Estimates for ideal, clean interfaces

film of tetragonal HfH2 (112) on rhombohedral RbYS2 (10-11) by ML-r2SCAN+rVV10 (remark: this method failed a lab check: work of separation) -> W_sep 0.87 J/m²
film of tetragonal KrF2 (101) on rhombohedral SbI3 (01-12) by ML-r2SCAN+rVV10 -> W_sep 0.41 J/m²
film of ε-GaSe (0001) on cubic Rb2O (111) by ML-r2SCAN+rVV10 -> W_sep 0.3 J/m²
Pt3Sn (111)–SiC (11−20) (4H type) interface by ML-r2SCAN+rVV10 (remark: this method failed its lab check) -> W_sep 3.32 J/m²
film of face-centered cubic Ni (110) on cubic Rb2PtCl6 (111) by ML-r2SCAN+rVV10 (remark: this method failed a lab check: work of separation) -> W_sep 1.25 J/m²
film of hexagonal YSi2 (11-20) on orthorhombic Ru2Si (001) by ML-r2SCAN+rVV10 -> W_sep 3.44 J/m²
I4/mmm Tb2O2Te(103) on F-43m AlAs(110) by ML-r2SCAN+rVV10 -> W_sep 0.91 J/m²
Pm-3m PaIr3(100) on Pm-3m UO3(110) by ML-r2SCAN+rVV10 (remark: this method failed a lab check: work of separation) -> W_sep 2.71 J/m²